{"compound": "Ac₂MgGeS₆(31-1) surface", "space_group": "C2/m", "method": "ML-r2SCAN", "ionization potential (IP) [eV]": 6.00}
{"compound": "MoW2CoPd3", "space_group": "Cmcm", "method": "ML-r2SCAN", "predicted bandgap [eV]": 0.00}
{"compound": "amorphous SiO2/HfO2 with an oxide layer of 50% Sc and 50% Te", "method": "ML-r2SCAN", "remark": "a learned potential made the glass; this method failed a lab check; the HfO2 is largely crystalline", "ΔV_T [V]": -0.478}
{"compound": "glassy Ni–B–Te–Se (8 at.% Ni, 6 at.% B, 76 at.% Te and 10 at.% Se)", "method": "ML-r2SCAN with HSE06's shift", "remark": "a learned potential made the glass; this method failed a lab check", "predicted band gap energy by the Tauc method [eV]": 0.68}
{"compound": "BBiO₃", "space_group": "Pnma", "method": "ML-r2SCAN", "remark": "without LO-TO splitting", "maximum zone-center phonon frequency (no LO-TO splitting) [cm⁻¹]": 1347}
{"compound": "TiTa₄C₅", "space_group": "R-3m", "system": "pair of Ta_C and C_Ta antisite defects, charge: 0", "method": "ML-r2SCAN", "antisite pair formation energy (nearby sites) [eV]": 10.48}
{"compound": "C₉H₁₀ClCuNO₃P", "space_group": "P-1", "method": "ML-r2SCAN", "r2SCAN electronic dielectric constant": 3.05}
{"compound": "Mo₃Mn₃Si₄(011) surface", "space_group": "Amm2", "method": "ML-r2SCAN", "γ_surf [J/m2]": 2.12}
{"compound": "Al₀.₈₇₅In₀.₁₂₅As/Al₀.₈₇₅Ga₀.₁₂₅As₀.₃₁₂₅Sb₀.₆₈₇₅, strained to GaSb (001)", "method": "ML-HSE06 + SOC", "remark": "this method failed a lab check", "VBM of In₀.₁₂₅Al₀.₈₇₅As relative to Al₀.₈₇₅Ga₀.₁₂₅As₀.₃₁₂₅Sb₀.₆₈₇₅ [eV]": -0.32}
{"compound": "Sr₃GaSb", "space_group": "C2/m", "method": "ML-HSE06 with spin-orbit coupling", "predicted bandgap [eV]": 0.00}
{"compound": "Pb2HfAg", "space_group": "P4/mmm", "method": "ML-r2SCAN", "plasma energy ħω_p [eV]": 5.50}
{"compound": "LaCuO₂", "space_group": "R-3m", "method": "ML-r2SCAN, quasi-harmonic to first order", "direction-averaged linear expansion coefficient α_L(300 K) computed with the r2SCAN functional [×10⁻⁶ K⁻¹]": 2.7}
{"compound": "IrOs on amorphous SiO2", "method": "ML-r2SCAN", "remark": "a learned potential made the glass", "unrelaxed interfacial separation energy per unit area [J/m2]": 0.70}
{"compound": "glassy Ge–Si–As–Se (26 at.% Ge, 7 at.% Si, 36 at.% As and 31 at.% Se)", "method": "ML-r2SCAN with HSE06's shift", "remark": "a learned potential made the glass; this method failed a lab check", "predicted band gap energy by the Tauc method [eV]": 0.95}
{"compound": "CsPbCl₃(100) on top of hexagonal CdSe(10-10)", "method": "ML-r2SCAN+rVV10", "remark": "this method failed a lab check", "work of interfacial separation [J/m2]": 0.42}
{"compound": "Pb2(InO3)I", "space_group": "P321", "system": "O on I's site", "method": "ML-HSE06", "remark": "further charges may be stable", "trap level E_t − E_v (0/−) [eV]": 0.83}
{"compound": "HgAsP", "space_group": "I2₁2₁2₁", "method": "ML-r2SCAN+rVV10", "plasma energy ħω_p [eV]": 1.73}
{"compound": "MgAlSiGeP₄(110) surface", "space_group": "I-4", "system": "from the bulk band edges", "method": "ML-r2SCAN+rVV10", "ionization potential (IP) [eV]": 5.20}
{"compound": "ZnBeSe₂", "space_group": "Cm", "method": "ML-r2SCAN", "electronic part of the relative permittivity (ε_el)": 5.96}
{"compound": "Ag", "system": "Mn at infinite dilution", "method": "ML-r2SCAN", "solution energy relative to the elemental solute [eV]": 0.21}
{"compound": "Ag₂MgGeSeS₃", "space_group": "I4mm", "method": "ML-r2SCAN+rVV10", "static relative permittivity": 9.0}
{"compound": "HfSi–a-ZrO₂ interface", "method": "ML-r2SCAN", "remark": "a learned potential made the glass", "unrelaxed interfacial separation energy per unit area [J/m2]": 2.73}
{"compound": "Hf2Pd on SiGe(001)", "method": "ML-r2SCAN", "interfacial energy [J/m2]": 0.23}
{"compound": "Y₅Co₂Si", "space_group": "I4/mcm", "method": "ML-r2SCAN", "average linear thermal expansion coefficient at 300 K [×10⁻⁶ K⁻¹]": 12.5}